# Approximate values from a learned model for materials that may not exist (not first-principles results)

With ML-r2SCAN meta-GGA, we obtain for CaZrZn2Ga2 (P-6m2) a density of states at the Fermi level of 0.27 per eV per atom.

Calculations on Sc4Ni3Ga (Im-3m) with ML-r2SCAN meta-GGA yield a density of states at the Fermi level of 0.61 per eV per atom.

With ML-r2SCAN meta-GGA, we obtain for Pt4 Sr1 Th1 (F$\bar{4}$3m) a density of states at the Fermi level of 0.66 per eV per atom.

Calculations on Au4 Ba2 Sb1 Zn3 (P$\bar{4}$m2) with ML-r2SCAN meta-GGA yield a density of states at the Fermi level of 0.36 per eV per atom.